Estimates from a network trained on simulations for known or invented materials (not simulated directly)

## PdRhSr2 (P-3m1), (10-10)-oriented surface
ML-DFT-r2SCAN results
surface energy: 0.72 J/m2

## Fe (110)/Si2N2O (010)
ML-r2SCAN+rVV10 with HSE06 band edges results
electron barrier: 3.90 eV

## MnFe3Al4 (P4/mmm)
ML-DFT-r2SCAN results
remark: without LO-TO splitting
highest zone-center phonon: 374 cm-1

## K9Cl2O3F (P1)
ML-DFT-HSE06 results
formation energy: -1.50 eV/atom

## amorphous Hf57Ge31B12 oxide
ML-r2SCAN+rVV10 results
remark: a learned potential made the glass
Young's modulus: 107 GPa

## InPtMg (F-43m), (111)-oriented surface
ML-BEEF-vdW, on RPBE's structures results
adsorption energy of OH by BEEF-vdW: -0.75 eV

## BiSb7O19 (Pc), bismuth on the oxygen site (BiO)
ML-DD-RSH-CAM results
remark: further charges may be stable
transition level above valence band (+1/0): 3.52 eV

## ordered Hf0.875Ti0.125O2 (P1), neutral hafnium monovacancy (VHf), Hf-rich growth conditions
ML-DFT-r2SCAN results
formation energy: 15.11 eV

## AgCs2 (P42/mnm)
ML-DFT-r2SCAN results
plasma frequency: 1.93 eV

## P63/mmc Ru(0001) on Pnnm RuAs2(101)
ML-r2SCAN+rVV10 results
remark: this method failed a lab check
work of separation: 3.98 J/m²

## Ge0.875Sn0.125/Si0.8125Ge0.1875 on Si(001)
ML-HSE06 + spin-orbit coupling results
remark: this method failed a lab check
hole barrier from the first layer into the second: 1.12 eV

## MoGaO4F (P4/nmm)
ML-DFT-HSE06 results
predicted band gap: 4.50 eV

## Mg7Ca5V4O16 (P-4m2)
ML-DFT-r2SCAN results
predicted band gap: 1.38 eV

## VCuK2Se2S2 (C2), (001)-oriented surface
ML-DFT-r2SCAN results
ionization potential: 4.48 eV

## Pt4FeSc3 (P4/mmm)
ML-DFT-r2SCAN results
formation energy: -1.05 eV/atom

## amorphous Ta32N20B48 at 2.502 g/cm³
ML-r2SCAN+rVV10 results
remark: a learned potential made the glass
formation energy: -0.47 eV/atom

## monolayer WSSe (S side down)/NbSe2 interface
ML-r2SCAN+rVV10 with HSE06 band edges results
remark: this method failed a lab check
electron barrier: 1.48 eV

## NbMg2Ag3O6 (C2/m)
ML-DFT-PBEsol results
predicted band gap: 1.49 eV

## amorphous In46Zn32Ge22 oxide
ML-r2SCAN+rVV10 results
remark: a learned potential made the glass
density: 5.99 g/cm³

## Ga2ZnGeP4 (I-4)
ML-DFT-r2SCAN results
electronic permittivity by r2SCAN: 10.1

## Ni9MgO10 (P-1)
ML-r2SCAN+U results
remark: without LO-TO splitting
highest zone-center phonon: 545 cm-1

## InSiTe3 (R-3), neutral silicon monovacancy (VSi), Si-rich growth conditions
ML-r2SCAN+rVV10 results
formation energy: 1.79 eV

## ScNi2/Cd2SeTe (110) Schottky contact
ML-DFT-r2SCAN results
interface energy: 0.22 J/m²

## Os(0001) on ZrO2(101) (tetragonal zirconia structure)
ML-r2SCAN+rVV10 with HSE06 band edges results
electron barrier: 2.18 eV